Surrogate-model predictions

Formula & System & Method & Remark & Result \\
\hline
wurtzite AlN & nearest-neighbor pair of an O atom at an interstitial site and substitutional Zn on the Al sublattice & ML-HSE06 & shallow levels aren't counted & +1/0 level relative to the VBM 0.47 eV \\
c-In2O3 & interstitial In beside substitutional W on the In sublattice & surrogate HSE06 & shallow levels aren't counted & transition level above valence band (+4/+3) 1.82 eV \\